Estimates, from a fitted model

For each compound: ML-estimated atomic volume [Å³]; ML-estimated heat of formation [eV/at.]
Cs<sub>7</sub>V<sub>2</sub>Te<sub>8</sub>ClO<sub>32</sub> 17.4, -1.63
BH<sub>4</sub>C<sub>6</sub>SN<sub>2</sub>F<sub>3</sub> 11.5, -0.54
V<sub>2</sub>NiAs<sub>2</sub>O<sub>10</sub> (P2<sub>1</sub>/c) 11.6, -1.85
AuH<sub>2</sub>C<sub>2</sub>NIF<sub>3</sub> (P-1) 15.8, -0.64
Ba<sub>2</sub>V<sub>2</sub>CoH<sub>8</sub>O<sub>12</sub> 11.0, -1.86
CsH<sub>2</sub>(BrO<sub>3</sub>)<sub>3</sub> 15.7, -0.45
CsFeAlAs<sub>3</sub>O<sub>11</sub> 14.9, -1.90
Ho<sub>5</sub>Mg<sub>5</sub>Al<sub>12</sub>Fe<sub>4</sub>Ge<sub>6</sub> 17.6, -0.48
Sb<sub>2</sub>CuSe<sub>4</sub> 25, -0.26
BaH<sub>6</sub>I<sub>2</sub>O<sub>11</sub> 11.7, -1.02
K<sub>6</sub>PSN<sub>3</sub> 22, -0.61
Sr<sub>3</sub>Fe<sub>3</sub>SbGe<sub>2</sub>O<sub>14</sub> 13.6, -2.26
MgPtC4Se4N4 22, 0.12
Li2MoCl6 (Fm-3m) 21, -1.53
Rb2NiGe2I8 39, -0.76
FeN<sub>2</sub>O<sub>4</sub> (I-42d) 12.7, -0.55
Ca3.95Sr0.05ZrN4 16.8, -1.30
MnTePd 21, -0.50
AgHgCl<sub>3</sub>(H<sub>2</sub>O)<sub>2</sub> 15.5, -0.83
InH<sub>14</sub>C<sub>4</sub>Cr 9.9, -0.08
K3Sn0.04Pt1.96O4 18.2, -1.25
Si2PCl5 28, -1.21
MgS<sub>4</sub>Cl<sub>2</sub>O<sub>4</sub> 20, -1.21
SbHg<sub>4</sub>ClF<sub>10</sub> 16.0, -1.75
intermetallic In<sub>6</sub>Ga<sub>2</sub>IrCd<sub>8</sub> 23, -0.08
Cr<sub>2</sub>Ge<sub>6</sub>C<sub>4</sub>H<sub>16</sub>N<sub>4</sub>O<sub>15</sub> (P-1) 10.6, -1.04
Ce2Zn5Ge 20, -0.52
CeTiNbO<sub>6</sub> (cerium titanium niobium oxide) 12.8, -3.36
GeMn<sub>4</sub>Te<sub>6</sub> 27, -0.42
TlFePb<sub>3</sub>Cl<sub>10</sub> (thallium iron lead chloride) 27, -1.20
H<sub>2</sub>Si<sub>4</sub>Co<sub>4</sub>Cl<sub>2</sub>O<sub>3</sub> 14.1, -1.09
Sr<sub>1.1</sub>Eu<sub>0.9</sub>GeSe<sub>4</sub> 28, -1.51